A fitted model's guesses for real and hypothetical materials (not simulated directly)

ML-r²SCAN with HSE06 band edges run on AlSiP₃ [Pnma], phosphorus-site carbon (remark: further charges may be stable) finished: (-1/0) defect level above the top of the valence band = 0.02 eV
ML-r²SCAN with HSE06 band edges run on calcium aluminum nitride (Ca₃Al₂N₄) [C2/c], nitrogen-site platinum (remark: further charges may be stable) finished: (-1/0) defect level above the top of the valence band = 2.22 eV
ML-DD-RSH-CAM run on CdCuAgSiTe₄ [I-4], silver monovacancy (remark: further charges may be stable) finished: (-1/0) defect level above the top of the valence band = 0.02 eV
ML-r²SCAN+rVV10 with HSE06 band edges run on CH₁₀ScFN₂O₆As₂ [Cmcm], hydrogen monovacancy (remark: further charges may be stable) finished: (-1/0) defect level above the top of the valence band = 3.33 eV
ML-r²SCAN+rVV10 with HSE06 band edges run on cesium strontium uranium sulfide (Cs₂SrU₂S₇) [I4/mmm], hydrogen interstitial (remark: further charges may be stable) finished: (-1/0) defect level above the top of the valence band = 1.92 eV
ML-r²SCAN with HSE06 band edges run on Ga₄Sb₃As [Pmn2₁], arsenic-site oxygen (remark: further charges may be stable) finished: (-1/0) defect level above the top of the valence band = 0.30 eV
ML-HSE run on In₂ZnTeSe₃ [P1], zinc-site yttrium (remark: further charges may be stable) finished: (-1/0) defect level above the top of the valence band = 1.80 eV
ML-r²SCAN with HSE06 band edges run on BaSrCrRuO8 [Pmmn], F on O's site (remark: further charges may be stable) finished: (-1/0) defect level above the top of the valence band = 2.21 eV
ML-HSE run on gallium aluminum oxide (Ga₁₁AlO₁₈) [Cm], oxygen-site iron (remark: further charges may be stable) finished: (-1/0) defect level above the top of the valence band = 3.84 eV
ML-HSE run on yttrium aluminum oxide (Y₃AlO₆) [Cmc2₁], aluminum-site magnesium (remark: further charges may be stable) finished: (-1/0) defect level above the top of the valence band = 0.77 eV
ML-r²SCAN run on hafnium carbide (HfC) [F-43m], hafnium-site lanthanum (remark: further charges may be stable) finished: (-1/0) defect level above the top of the valence band = 0.19 eV
ML-r²SCAN with HSE06 band edges run on calcium silver antimonide (CaAgSb) [Pnma], hydrogen interstitial (remark: further charges may be stable) finished: (-1/0) defect level above the top of the valence band = 0.00 eV
ML-r²SCAN with HSE06 band edges run on chromium cobalt oxide (CrCoO₄) [Cmcm], oxygen-site fluorine (remark: further charges may be stable) finished: (-1/0) defect level above the top of the valence band = 2.57 eV
ML-HSE run on lithium tantalum niobium oxide (Li₄Ta₃NbO₁₂) [R3], hydrogen interstitial (remark: further charges may be stable) finished: (-1/0) defect level above the top of the valence band = 4.71 eV
ML-DD-RSH-CAM run on HgAl2Te4 [I-4], Te on Hg's site (remark: further charges may be stable) finished: (-1/0) defect level above the top of the valence band = 1.55 eV
ML-DD-RSH-CAM run on double perovskite PtZnLa₂O₆, oxygen-site carbon (remark: further charges may be stable) finished: (-1/0) defect level above the top of the valence band = 2.75 eV
ML-r²SCAN with HSE06 band edges run on orthorhombic ZnAs, arsenic-site silicon (remark: further charges may be stable) finished: (-1/0) defect level above the top of the valence band = 0.00 eV
ML-HSE run on Zn3TeSe2O4 [P21], Cu on Zn's site (remark: further charges may be stable) finished: (-1/0) defect level above the top of the valence band = 1.32 eV
ML-r²SCAN with HSE06 band edges run on magnesium zinc oxide (Mg₅ZnO₆) [C2/m], oxygen self-interstitial (remark: further charges may be stable) finished: (-1/0) defect level above the top of the valence band = 3.81 eV
ML-HSE run on Cu2ZnSiSe4 [Pmn21], Ga on Si's site (remark: further charges may be stable) finished: (-1/0) defect level above the top of the valence band = 0.05 eV
ML-HSE run on gallium sulfide (Ga₂S₃) [Cc], gallium-site magnesium (remark: further charges may be stable) finished: (-1/0) defect level above the top of the valence band = 0.63 eV
ML-r²SCAN+rVV10 with HSE06 band edges run on indium aluminum arsenide (InAlAs₂) [I-42d], aluminum-site chromium (remark: further charges may be stable) finished: (-1/0) defect level above the top of the valence band = 1.00 eV
ML-r²SCAN+rVV10 with HSE06 band edges run on P [P-1], N on P's site (remark: further charges may be stable) finished: (-1/0) defect level above the top of the valence band = 2.03 eV
ML-r²SCAN with HSE06 band edges run on AlSbP [P2₁/c], aluminum monovacancy (remark: further charges may be stable) finished: (-1/0) defect level above the top of the valence band = 0.34 eV
ML-r²SCAN with HSE06 band edges run on lanthanum tungsten oxide (La₂WO₆) [P2₁2₁2₁], tungsten-site niobium (remark: further charges may be stable) finished: (-1/0) defect level above the top of the valence band = 1.08 eV
ML-HSE run on lanthanum magnesium zinc telluride (La₂MgZnTe₅) [Cmc2₁], magnesium-site copper (remark: further charges may be stable) finished: (-1/0) defect level above the top of the valence band = 0.14 eV
ML-r²SCAN with HSE06 band edges run on Sr2ScGaO5 [Ima2], C on O's site (remark: further charges may be stable) finished: (-1/0) defect level above the top of the valence band = 2.35 eV
ML-r²SCAN+rVV10 with HSE06 band edges run on magnesium cadmium telluride (MgCd₃Te₄) [Amm2], cadmium-site lithium (remark: further charges may be stable) finished: (-1/0) defect level above the top of the valence band = 0.09 eV
ML-HSE run on PdCaP₂O₇ [Imma], calcium-site lithium (remark: further charges may be stable) finished: (-1/0) defect level above the top of the valence band = 0.12 eV
ML-r²SCAN with HSE06 band edges run on SrGe(AsO4)2 [C2/m], As on Ge's site (remark: further charges may be stable) finished: (-1/0) defect level above the top of the valence band = 3.52 eV
ML-r²SCAN+rVV10 with HSE06 band edges run on MgK₂SiTe₄ [I-42m], tellurium-site nitrogen (remark: further charges may be stable) finished: (-1/0) defect level above the top of the valence band = 0.59 eV
ML-r²SCAN with HSE06 band edges run on barium calcium oxide (BaCaO₂) [Pnma], barium-site potassium (remark: further charges may be stable) finished: (-1/0) defect level above the top of the valence band = 0.67 eV